| Compound | Space group | Functional | Result |
|---|---|---|---|
| Lu2CuB4O10 | P21/c | ML-r2SCAN | DOS effective mass m*_DOS (holes) 14 m_0 |
| CaAg2In5 | Immm | ML-r2SCAN | daylight transmittance of a 10 nm film 17 % |
| Ta5Mo4Rh | P4/mmm | ML-r2SCAN | smallest intraband plasma frequency 3.8 eV |
| Sc28Ga5Ag3Ru7Pt14 | I-4 | ML-r2SCAN | Im ε_inter at ħω = 1 eV 39 |